Estimates from a network trained on simulations for materials that may not exist:

ML-r²SCAN+rVV10 run on C8H20Cu3Br2O14P4 (P-1) (remark: without LO-TO splitting) finished: ω_max(Γ) = 3533 cm-1
ML-DFT-r2SCAN run on Si(001)–YPt2 interface, with interfacial N finished: interfacial energy γ = -0.16 J/m2
ML-DFT-r2SCAN run on Co3RuGa4 (Pmmm), (100) face finished: work function = 4.73 eV
ML-DFT-r2SCAN run on CdMgPS (Pmn21), (010) surface finished: E_vac − E_VBM = 4.86 eV